ML-r²SCAN predicts that DyHf2Fe2B3 in I-42m has a room-temperature resistivity of 66 μΩ·cm.

ML-PBEsol + SOC gives V5Ga2Si3Mo10Pb in R-3, No. 148 a room-temperature resistivity of 82 μΩ·cm.

ML-r²SCAN gives Ru3Pt in R-3m, No. 166 a room-temperature resistivity of 11 μΩ·cm.

ML-r²SCAN gives LaHfGa2 in Cmcm, No. 63 a room-temperature resistivity of 74 μΩ·cm.

ML-r²SCAN gives Sc6ZrN7 in C2/m, No. 12 a room-temperature resistivity of 15 μΩ·cm.

ML-r²SCAN predicts that Ca4Tb10Si9S4 in I4/m, No. 87 has a room-temperature resistivity of 92 μΩ·cm.

ML-r²SCAN gives BaPtSi3 in I4mm, No. 107 a room-temperature resistivity of 25 μΩ·cm.

ML-r²SCAN predicts that Ti2NbGeC in Cmcm has a room-temperature resistivity of 26 μΩ·cm.

ML-GGA-PBEsol predicts that LiRhIn2 in Fm-3m, No. 225 has a room-temperature resistivity of 8 μΩ·cm.

ML-r²SCAN gives YAu2As in Fm-3m a room-temperature resistivity of 51 μΩ·cm.

ML-GGA-PBEsol gives Ag3Zn in Cmce, No. 64 a room-temperature resistivity of 5 μΩ·cm.

ML-r²SCAN gives Ir6B in C2/c, No. 15 a room-temperature resistivity of 24 μΩ·cm.

ML-r²SCAN predicts that Zr3Cu4V4 in Immm, No. 71 has a room-temperature resistivity of 101 μΩ·cm.

ML-r²SCAN predicts that Sc3Ti2N4 in Amm2 has a room-temperature resistivity of 39 μΩ·cm.

ML-r²SCAN gives W2Co in P4/n, No. 85 a room-temperature resistivity of 44 μΩ·cm.

ML-PBEsol + SOC gives Hf3Nb9C8I4 in P4/mmm, No. 123 a room-temperature resistivity of 39 μΩ·cm.

ML-r²SCAN gives SrIr2In7 in P-1, No. 2 a room-temperature resistivity of 39 μΩ·cm.

ML-r²SCAN predicts that CaSn2 in Imma has a room-temperature resistivity of 41 μΩ·cm.

ML-r²SCAN gives Tb2MnGa6 in Fm-3m, No. 225 a room-temperature resistivity of 29 μΩ·cm.

ML-r²SCAN predicts that Hf2TiSnB4 in P-6m2, No. 187 has a room-temperature resistivity of 13 μΩ·cm.

ML-r²SCAN predicts that lutetium dicarbide in I4/mmm, No. 139 has a room-temperature resistivity of 13 μΩ·cm.

ML-GGA-PBEsol gives Co3Ga in Fm-3m a room-temperature resistivity of 8 μΩ·cm.

ML-GGA-PBEsol gives Zr3Nb4 in I4/mmm a room-temperature resistivity of 52 μΩ·cm.

ML-r²SCAN predicts that BaAu2Ni2 in I4/mmm has a room-temperature resistivity of 31 μΩ·cm.